Learned estimates of DFT results (not calculations)

[ML-DFT-r2SCAN] Ti2ScB6 in P6/mmm, No. 191: resistivity at 300 K = 7.8 μΩ cm